Estimated by a model fitted to DFT

{"formula": "orthorhombic ScAlN2 (010) [wurtzite (10-10)] on top of tetragonal Ba2OTe (001)", "xc": "ML-predicted r2SCAN+rVV10", "ideal work of separation [J/m^2]": 1.3}
{"formula": "tetragonal CuBSe2 (101) on top of tetragonal SnO (001)", "xc": "ML-predicted r2SCAN+rVV10", "ideal work of separation [J/m^2]": 0.6}
{"formula": "Pm-3m HfIr3(111) on Pm-3m LaZn(110)", "xc": "ML-predicted r2SCAN+rVV10", "ideal work of separation [J/m^2]": 3.5}
{"formula": "body-centered tetragonal In (101) on top of fcc Al (110)", "xc": "ML-predicted r2SCAN+rVV10", "ideal work of separation [J/m^2]": 1.2}
{"formula": "orthorhombic ScGe (001) on top of B2 TiRe (100)", "xc": "ML-predicted r2SCAN+rVV10", "ideal work of separation [J/m^2]": 3.8}
{"formula": "fcc Au (111) on top of orthorhombic Ag3AsS4 (010)", "xc": "ML-predicted r2SCAN+rVV10", "remark": "this method failed a lab check: work of separation", "ideal work of separation [J/m^2]": 0.9}
{"formula": "tetragonal LaOF (001) on top of cubic TiPtGe (110)", "xc": "ML-predicted r2SCAN+rVV10", "ideal work of separation [J/m^2]": 1.6}
{"formula": "tetragonal Pd4S (110) on top of monoclinic TaSb2 (20-1)", "xc": "ML-predicted r2SCAN+rVV10", "ideal work of separation [J/m^2]": 2.9}
{"formula": "Ir (111) on top of FeB-structured ZrSi (111)", "xc": "ML-predicted r2SCAN+rVV10", "remark": "this method has passed no lab check, and failed one on pairs that react", "ideal work of separation [J/m^2]": 4.3}
{"formula": "Pm-3m Pd3Sn(100) on Im-3m W(100)", "xc": "ML-predicted r2SCAN+rVV10", "ideal work of separation [J/m^2]": 4.7}
{"formula": "tetragonal MnO2 (100) on top of δ-ZnCl2 (010)", "xc": "ML-predicted r2SCAN+rVV10", "ideal work of separation [J/m^2]": 0.7}
{"formula": "cubic TmMg (100) on top of cubic RuAl (110)", "xc": "ML-predicted r2SCAN+rVV10", "ideal work of separation [J/m^2]": 3.4}